| formula | space group | case | method | remark | result |
|---|---|---|---|---|---|
| Re in Ta at 500 K | - | - | ML-DFT (r2SCAN) | - | free energy of segregation to grain boundaries -0.16 eV |
| Pd4Al | I4/m | - | ML-DFT (r2SCAN) | - | shear modulus 48.0 GPa |
| YTaO4(−111)–Al(111) interface | - | - | ML-r2SCAN+rVV10 | this method failed a lab check | work of separation 0.88 J/m² |
| indium monoselenide | P63/mmc | interstitial S atom (S_{i}) | an ML model of the study of a defect (r2SCAN+rVV10, against HSE06's band edges) | further charges may be stable | defect's formation energy in mid-gap, under the growth that favours it 1.36 eV |
| V6Nb4C3N3 | C2 | - | ML-DFT (r2SCAN) | - | phonon-limited resistivity at 300 K 39.1 μΩ cm |
| Ge2TeS4 | I4/m | - | ML-r2SCAN+rVV10 | - | mean lattice thermal conductivity with one isotope of each element at 300 K by the Boltzmann equation in r2SCAN 3.8 W/(m K) |
| amorphous Y17.2W14.7O64.7N3.4 | - | - | ML-DFT (r2SCAN) | a learned potential made the glass | static dielectric constant 15.2 |
| Mo2WN3 | C2/m | - | ML-DFT (r2SCAN) | - | bulk modulus 354 GPa |
| KGaF4 | Pnma | O on F's site | ML-r2SCAN with HSE06 band edges | further charges may be stable | transition level above valence band (+1/0) 1.66 eV |
| (211)-oriented AlPdZr6 surface | Pm-3 | - | ML-DFT (r2SCAN) | - | work function 3.60 eV |
| Au5Ag4Pd | P4/mmm | - | ML-DFT (r2SCAN) | - | energy of formation -0.08 eV/atom |
| Ca3GeSe2S2 | Cmc21 | Ca on Se's site | ML-r2SCAN with HSE06 band edges | further charges may be stable | transition level above valence band (+1/0) 1.05 eV |